Values estimated by a neural network for known or invented materials (not calculations).

Calculations on a film of cubic ScN (100) on tetragonal AlInP2 (001) [zincblende (100)] with ML-r2SCAN+rVV10 with HSE06 band edges yield a valence offset (film less substrate) of -0.13 eV.
Calculations on GeAsSbS glass (atomic ratio Ge:As:Sb:S = 14:48:23:15) with ML-r2SCAN+D3 (remark: a learned potential made the glass) yield a predicted gap without tail states of 1.20 eV.
With ML-HSE06, we obtain for monoclinic AsGePZn (Cc) a predicted band gap of 1.62 eV.
With ML-r2SCAN, we obtain for the (331) surface of MnCu7 (Fm-3m) a surface energy of 1.73 J/m².
With ML-r2SCAN+U, we obtain for triclinic BiCr4FeGe2Ni2O21 (P-1) a hole mass of 7.9 m_e.
With ML-r2SCAN+rVV10, we obtain for 2L-NbFeTe3 (remark: this method failed a lab check) a work of separation of 0.336 J/m².
Calculations on 2L-NbCoTe3 with ML-r2SCAN+rVV10 (remark: this method failed a lab check) yield a work of separation of 0.344 J/m².
Calculations on monoclinic In3LuO6 (C2) with ML-r2SCAN yield a bulk modulus of 164 GPa.